Values estimated by a neural network for known or invented materials (not calculations).

ML-r²SCAN gives a film of Fe3Si on GaSb (001) an areal energy density of the interface of 2.07 J m⁻². ML-HSE06 with spin–orbit coupling gives the interface of ZnSSe (56.25% Se) with GaPSb (25% Sb), pseudomorphic on Zn0.375Cd0.625Se(001) (remark: this method failed a lab check) an electron barrier from ZnS0.4375Se0.5625 into GaP0.75Sb0.25 of -0.03 eV.